Estimates, from a fitted model

# ML-estimated resistivity ρ [μΩ·cm]; ML-estimated compression modulus [gigapascals]; ML-estimated formation enthalpy [eV per atom]; ML-estimated modulus of rigidity [GPa]; ML-estimated average volume per atom [Å³/atom]
Fe2NiTe4 = 188 51 -0.21 26.1 21.0
Co2Fe4NSi6 = 144 200 -0.41 112 11.37
Mn0.75Nb4Ni0.25S8 = 387 76 -1.24 49.2 18.12
B8Co3Ni7 = 39.1 250 -0.31 117 8.27
Fe3Ge4Si2Sn = 93 130 -0.14 78 14.83
Ni3Yb8 = 55 34 -0.23 14.1 28.0
Ge2LaV2 = 110 100 -0.60 60 18.63
FeC6 = 67 190 0.25 136 8.45
NbTe3Tl = 202 30 -0.42 15.9 29.9
Au2CIn = 47.1 110 0.34 29.9 16.89
Nb1.6AsRu0.4 = 157 200 -0.59 89 16.30
GdNi0.54Cu0.18Bi1.91 = 92 69 -0.60 27.9 25.3
F3Ge4Ir4 = 117 150 -1.00 59 14.65
CeP3Pd = 241 110 -0.98 51 18.89
CFe2Mg2Y = 206 90 -0.22 50.1 16.03
CrLuSn = 178 77 -0.41 42.5 21.3
FeNa2 = 25.4 16 0.20 6.2 27.8
AlV3N = 134 190 -0.74 92 12.15
CGeZr2 = 37.7 170 -0.96 94 16.06
SbZn3 (Pm-3m) = 20.9 52 -0.01 20.7 20.0
CMn3S = 231 120 -0.39 69 11.91
Pd0.02Au0.98 = 2.84 180 0.01 28.5 16.89
SnSbPd = 51 90 -0.44 34.7 22.0
Au2B2CPr = 98 150 -0.36 62 14.13